Estimates from a network trained on simulations (not first-principles results)

Q: What does ML-r2SCAN+rVV10 give for the (201) surface of BiInCl6 [C2]?
A: The ionization potential is 7.9 eV.

Q: What does ML-DFT (r2SCAN) give for La8Hf3Zr15C14 [P4/mbm]?
A: The E_f is -0.6 eV per atom.

Task: estimate the ML-r2SCAN+rVV10 result for radium(110) on cubic copper(I) iodide (100), lattice match 2 (remark: this method failed a lab check).
Answer: work of separation (WoS) 1.4 J/m2

Task: estimate the ML-DFT (r2SCAN) result for MnInCo3SnS3 [P21] (remark: without LO-TO splitting).
Answer: maximum zone-center phonon frequency (no LO-TO splitting) 376 cm⁻¹

Task: estimate the ML-r2SCAN with HSE06's shift result for glassy AsTe (atomic ratio As:Te = 30:70) (remark: a learned potential made the glass; this method failed a lab check).
Answer: estimated optical band gap (Tauc) 0.6 eV

Q: What does ML-r2SCAN with HSE06 band edges give for B vacancy in BAs [F-43m] (remark: further charges may be stable)?
A: The ε(+/0) − E_v is 0.2 eV.

Q: What does ML-DFT (r2SCAN) give for a LaIr2Al2(101) slab [I4/mmm]?
A: The E_vac − E_F is 3.1 eV.

Task: estimate the ML-BEEF-vdW, on RPBE's structures result for the (110) surface of Ta2Re6Si2Co3 [Pmmn].
Answer: BEEF-vdW adsorption energy of OH -1.2 eV